Ge2MgO6Zn (C2/c, #15) by ML-HSE06 hybrid DFT -> electronic dielectric constant 3.26
BaHI(001) (P4/nmm)/WS2(0001) (P63/mmc) interface by ML-r2SCAN+rVV10 (remark: this method failed a lab check) -> interfacial work of separation 0.22 J/m^2
MgO4PdZr (Imma, #74) by ML-r2SCAN+U -> effective mass of electrons 0.85 m₀
stack of two Nb2SnS6 monolayers by ML-r2SCAN+rVV10 (remark: this method failed a lab check) -> work of adhesion 0.316 J/m^2